{"formula": "Zr2Ga/AlSb (001)", "xc": "ML-r2SCAN with HSE06 band edges", "remark": "this method failed a lab check", "barrier height Φ_Bn [eV]": 0.92}
{"formula": "Ag6Sb3Al2", "sg": "R-3m", "xc": "ML-r2SCAN", "shear modulus [GPa]": 16.7}
{"formula": "IrSi/c-BN (001)", "xc": "ML-r2SCAN", "specific interface energy γ_i [J/m^2]": 4.03}
{"formula": "monolayer Bi2Se3 on Cu(100)", "xc": "ML-r2SCAN+rVV10", "unrelaxed work of separation W_sep [J/m^2]": 1.52}
{"formula": "a-HfYOxNy (Hf:Y = 83:17, O:N = 34:66)", "xc": "ML-r2SCAN+rVV10", "remark": "a learned potential made the glass", "density ρ [g/cm3]": 9.29}
{"formula": "Rh (111)/Nb2C (01−11)", "xc": "ML-r2SCAN+rVV10", "remark": "this method failed a lab check", "ideal work of separation (W_sep) [J/m^2]": 4.76}
{"formula": "monoclinic TlP", "sg": "No. 12", "case": "(10-1) surface", "xc": "ML-r2SCAN", "E_vac − E_F [eV]": 3.73}
{"formula": "bcc Ta", "case": "single cobalt impurity atom", "xc": "ML-r2SCAN", "enthalpy of dissolution of the solute from its elemental form [eV]": 0.29}
{"formula": "trigonal Y8Os3Pd12PtC8", "sg": "No. 164", "xc": "ML-r2SCAN", "ħω_p [eV]": 2.50}
{"formula": "monoclinic HfAs2O5", "sg": "No. 15", "case": "(31-2) surface, from the bulk band edges", "xc": "ML-HSE06", "ionization energy [eV]": 6.94}
{"formula": "Fm-3m Au(111) on Pbcn AlTaO4(010)", "xc": "ML-r2SCAN+rVV10 with HSE06 band edges", "remark": "this method failed a lab check", "barrier height Φ_Bn [eV]": 2.25}
{"formula": "hexagonal Y7Ga2Ir6W", "sg": "No. 189", "xc": "ML-r2SCAN", "K_0 [GPa]": 126}